{"formula": "triclinic Cd3 In14 P6 S34 Zn1", "sg": "P-1", "xc": "ML-HSE", "estimated band gap [eV]": 1.80}
{"formula": "orthorhombic Ag3 K1 Nb12 O32", "sg": "P222", "xc": "ML-HSE", "estimated band gap [eV]": 2.98}
{"formula": "monoclinic Hf1 Ra2 Ru2 Se10 Zr1", "sg": "P2_1", "xc": "ML-G0W0 with spin-orbit coupling", "estimated band gap [eV]": 1.21}
{"formula": "triclinic C2H4Cl2Ag", "sg": "P-1", "xc": "ML-HSE", "estimated band gap [eV]": 4.59}
{"formula": "RaSr2Y6O12", "sg": "P-6", "xc": "ML-HSE", "estimated band gap [eV]": 4.68}
{"formula": "Ba3MnCl8", "sg": "I4/mmm", "xc": "ML-HSE", "estimated band gap [eV]": 5.67}
{"formula": "monoclinic As6 K2 Si7", "sg": "C2/m", "xc": "ML-HSE", "estimated band gap [eV]": 1.54}
{"formula": "monoclinic F16 O5 P2 S3 Zr1", "sg": "C2", "xc": "ML-HSE", "estimated band gap [eV]": 5.19}
{"formula": "tetragonal Ba3 O10 Sr3 Ti2", "sg": "P4/mcc", "xc": "ML-G0W0 with spin-orbit coupling", "estimated band gap [eV]": 4.46}
{"formula": "cubic K2 O6 Po1 Te1", "sg": "P2_13", "xc": "ML-HSE", "estimated band gap [eV]": 3.56}
{"formula": "orthorhombic Br1 In1 O4", "sg": "Pnma", "xc": "ML-HSE", "estimated band gap [eV]": 4.55}
{"formula": "LaY2As2", "sg": "Cm", "xc": "ML-HSE", "estimated band gap [eV]": 0.00}
{"formula": "monoclinic Ag3 La3 Pd8 Si1 Y3", "sg": "Pm", "xc": "ML-HSE", "estimated band gap [eV]": 0.00}
{"formula": "tetragonal Be1 S4 Zn3", "sg": "I-42m", "xc": "ML-DD-r2SCANH with spin-orbit coupling", "estimated band gap [eV]": 4.61}
{"formula": "cubic Br6 Ge2 Sn1", "sg": "Pa-3", "xc": "ML-HSE", "estimated band gap [eV]": 3.51}
{"formula": "tetragonal Al1 C1 Co2 Ru1", "sg": "P4/mmm", "xc": "ML-HSE", "estimated band gap [eV]": 0.00}